Estimates from a network trained on simulations.

compound; symmetry; method; lead of parallel spins over the best other order [meV per magnetic atom]
YCd7In17Co4Sn7; C2/m; ML-r2SCAN meta-GGA; -3